A fitted model's guesses for real and hypothetical materials (not first-principles results):

We ran ML-r2SCAN+rVV10 on Be1 Ge1 Mn2 Te4 (#166) (remark: without LO-TO splitting) and found that its highest zone-center phonon is 416 cm-1.
When melt-quenched amorphous 81.7SiO2-14.8Ta2O5-3.6Y2O3 (mol%) is calculated with ML-hybrid DFT (HSE06) (remark: a learned potential made the glass), the estimated gap with tail states is 5.23 eV.
We ran ML-hybrid DFT (HSE06) on the (0 1 0) face of Ba6 Fe6 O29 Sb4 Se6 (#9) (from the bulk band edges) and found that its ionization potential is 5.09 eV.
We ran an ML model of a dielectric-dependent hybrid + SOC on the junction between BaTiO3 and NaSb0.5Ta0.5O3 on a (001) LaAl0.5Ga0.5O3 substrate (remark: this method failed a lab check) and found that its electron barrier from the first layer into the second is 1.26 eV.
When Pb(001) in contact with IrSi(010) (MnP structure) is calculated with ML-r2SCAN+rVV10 (remark: this method failed a lab check), the work of separation is 1.76 J/m².
We ran ML-r2SCAN with HSE06's shift on amorphous Al70Co20Zr10 oxide (remark: a learned potential made the glass; this method failed a lab check) and found that its estimated Tauc gap is 4.47 eV.
When HfB2 on InGaP2(001) is calculated with ML-DFT (r2SCAN), the interface energy is 1.45 J/m².
We ran ML-r2SCAN+rVV10 with HSE06 band edges on Se on Mg's site in Ba4Mg2SiSe8 (P-1) (in the growth that favours it most) (remark: further charges may be stable) and found that its formation energy with Fermi level in mid gap is 0.98 eV.
We ran ML-DFT (r2SCAN) on Al3Pd on top of a-HfSiO4 (remark: a learned potential made the glass; this method failed a lab check) and found that its effective work function is 3.93 eV.
We ran ML-DFT (r2SCAN) on a dilute Ta impurity in Au and found that its heat of solution from its element is 0.41 eV.
We ran ML-DFT (r2SCAN) on CdZnTe2(001) covered by PdGa5 and found that its interface energy is 0.36 J/m².
We ran ML-r2SCAN+rVV10 on a stack of two ZrSiTe4 monolayers (remark: this method failed a lab check) and found that its work of separation is 0.338 J/m².